* TaN on AlGaSb2(001): ML-DFT (r2SCAN) γ_int -0.54 J/m^2
* Ta2Co on H-terminated diamond(110): ML-DFT (r2SCAN) γ_int 1.84 J/m^2
* LaNi5/GaAs(110): ML-DFT (r2SCAN) γ_int -0.21 J/m^2
* FeGe/4H-SiC(000-1): ML-DFT (r2SCAN) γ_int 2.22 J/m^2
* InBi/AlN(000-1): ML-DFT (r2SCAN) γ_int 1.94 J/m^2
* Y2Au/GaN(10-10): ML-DFT (r2SCAN) γ_int -0.89 J/m^2
* YPd3/InAs(110): ML-DFT (r2SCAN) γ_int 0.30 J/m^2
* NbSn2/InAlP2(001): ML-DFT (r2SCAN) γ_int 0.79 J/m^2
* WGe2/AlGaN2(000-1): ML-DFT (r2SCAN) γ_int 2.13 J/m^2
* GdSi/InP(001): ML-DFT (r2SCAN) γ_int -0.50 J/m^2
* TaIr3 on CdSe(10-10): ML-DFT (r2SCAN) γ_int 1.61 J/m^2
* Mo2B/CdSe(000-1): ML-DFT (r2SCAN) γ_int 1.44 J/m^2
* Pd2As/InGaAs2(110): ML-DFT (r2SCAN) γ_int 0.47 J/m^2
* MgIn/4H-SiC(000-1): ML-DFT (r2SCAN) γ_int 1.44 J/m^2
* Mo2N/Cd2SeTe(001): ML-DFT (r2SCAN) γ_int 0.98 J/m^2
* Y/InAlP2(001): ML-DFT (r2SCAN) γ_int -3.17 J/m^2
* V3Sn/Si(111), with interfacial Ge: ML-DFT (r2SCAN) γ_int 0.25 J/m^2
* La/c-BN(110): ML-DFT (r2SCAN) γ_int 1.87 J/m^2
* Pt3Pb/Si(001), with interfacial Sr: ML-DFT (r2SCAN) γ_int -2.00 J/m^2
* RuSb on Si(001): ML-DFT (r2SCAN) γ_int 0.03 J/m^2
* NiAs/BeTe(001): ML-DFT (r2SCAN) γ_int 1.01 J/m^2
* YAg on ZnO(10-10): ML-DFT (r2SCAN) γ_int -4.49 J/m^2
* Ti3Au/6H-SiC(0001): ML-DFT (r2SCAN) γ_int 1.23 J/m^2
* WB2/InGaP2(110): ML-DFT (r2SCAN) γ_int 1.63 J/m^2